# Neural-network predictions for known or invented materials

MnP-type RhSb / ML-r2SCAN, quasi-harmonic to first order / α$_V$/3 at 300 K (r2SCAN): 10.6 ppm/°C
Ti$_3$Ru$_2$Rh (space group P4/mmm) / ML-DFT (r2SCAN) / predicted band gap E$_g$: 0.00 eV
β-Al$_{1.25}$In$_{0.5}$Ga$_{0.25}$O$_3$/β-Al$_{1.5}$Ga$_{0.5}$O$_3$, (010) orientation, at the in-plane lattice constant of β-Ga$_2$O$_3$ / an ML model of a dielectric-dependent hybrid with spin–orbit coupling (remark: this method failed a lab check) / valence-band offset (β-Al$_{1.25}$In$_{0.5}$Ga$_{0.25}$O$_3$ minus β-Al$_{1.5}$Ga$_{0.5}$O$_3$): -0.02 eV
Ca$_2$Si$_7$O$_{16}$ (space group P$\bar{4}$b2), vacancy-mediated Ca self-diffusion, ion charge: 2, path: the easiest / ML-HSE06 on a learned potential's paths / migration barrier: 1.72 eV
RhIrGa$_2$ (space group P4/mmm) / ML-r2SCAN, from the Fermi surface / average unscreened plasma frequency: 5.03 eV
bct In, Ge in dilute solid solution / ML-DFT (r2SCAN) / heat of solution with respect to the pure elemental solute: 0.75 eV
CaNiSn$_2$ (space group Cmcm) / ML-DFT (r2SCAN) / plasma energy ħω_p: 4.50 eV
ZrTa$_2$SnC$_2$(11$\bar{2}$6) slab (space group R3m) / ML-DFT (PBEsol) / E$_{surf}$: 2.05 J m-2
NaAgCaF$_4$ (space group Imma) / ML-r2SCAN+U / conduction-band effective mass: 0.62 m0
amorphous Ge56Al44 oxynitride with 8% N / an ML model of a learned potential / mass density (ρ): 3.41 g cm⁻³
VCo$_2$Cr (space group P4/mmm) / ML-DFT (r2SCAN) / enthalpy of formation: 0.01 eV atom⁻¹
CuAu(101) on zirconia(210) (polar orthorhombic hafnia type) / ML-r2SCAN+rVV10 with HSE06 band edges / n-SBH: 2.36 eV